Estimated by a model fitted to DFT

{"compound": "monoclinic hafnium oxide", "system": "scandium substitutional on hafnium complexed with a bromine substitutional on oxygen", "method": "ML-hybrid DFT (HSE06)", "binding energy E_b (neutral pair from neutral constituents, positive means attraction) [eV]": 5.44}
{"compound": "α-alumina", "system": "interstitial copper atom complexed with a tin substitutional on aluminum", "method": "ML-hybrid DFT (HSE06)", "binding energy E_b (Sn_Al (q = +1) + Cu_i (q = +2) -> (Sn_Al-Cu_i) (q = +3), positive means attraction) [eV]": -0.9}